Q: What does ML-r2SCAN+rVV10 with HSE06 band edges give for cubic LuMg(100)/monoclinic zinc metasilicate (100) (remark: this method failed a lab check)?
A: The E$_{c}$ − E$_{F}$ at the interface is 0.52 eV.

Task: estimate the ML-DFT (r2SCAN) result for amorphous Si59Ni34Sr7 oxide (remark: a learned potential made the glass).
Answer: DC dielectric constant 6.33